Estimated by a model fitted to DFT

We ran ML-estimated HSE on a defect pair of vanadium in an interstitial position and Sn on the Si site in zincblende Si0.5Ge0.5 (an ordered alloy) and found that its E_bind for neutral defects (positive = bound) is 0.16 eV.
When the Mg_Ga-Y_Ga pair in wurtzite GaN (P63mc) is calculated with estimated HSE06, the complex binding energy with E_F at the valence band's top is 0.08 eV.
When the Li_i-Mn_i complex in zinc-blende GaAs (F-43m) is calculated with ML-HSE06 (remark: shallow levels aren't counted), the +2/+1 thermodynamic level below the CBM is 0.75 eV.
We ran ML-predicted HSE06 on As at a Si site paired with interstitial Cu in diamond cubic Si (Fd-3m) (remark: shallow levels aren't counted) and found that its energy of the +1/0 transition below the conduction band bottom is 0.38 eV.